compound, symmetry, theory, remark, estimated least direct gap [eV]
orthorhombic Na₂SnBrCl₃, #44, ML-r²SCAN+rVV10, -, 1.9
BaNaSeF, P4/nmm, ML-HSE06+D3, -, 3.8
Ba2SrRuO6, I4/m, ML-r²SCAN+U, -, 0.3
monoclinic K₂Ge₆Se₁₃, #12, ML-DFT (r2SCAN), -, 1.6
MoP4O12, C2/c, ML-r²SCAN+U, -, 1.6
tetragonal CoBaBiWO₆, #129, ML-hybrid DFT (HSE06), -, 1.9
CaScAgS3, C2/m, ML-DFT (r2SCAN), -, 1.0
monoclinic TbSb₃Se₆, #11, ML-r²SCAN+rVV10, 4f levels left out, 0.9
winstanleyite (TiTe₃O₈), -, ML-hybrid DFT (HSE06), -, 4.2
rhombohedral TlBiSeTe, #160, ML-hybrid DFT (HSE06), -, 0.7
cubic LiTaOsSn, #216, ML-hybrid DFT (HSE06), -, 2.1
Ba2V2F11, P32, ML-r²SCAN+U, -, 0.7
monoclinic CrVF₆, #12, ML-r²SCAN+U, -, 1.5
orthorhombic Tm₄HfZr₂PbO₁₄, #40, ML-hybrid DFT (HSE06), 4f levels left out, 3.6
orthorhombic SrLa₂ZnO₅, #33, ML-hybrid DFT (HSE06), -, 4.7
Ag4CuSi2O7, Cc, ML-hybrid DFT (HSE06), -, 2.4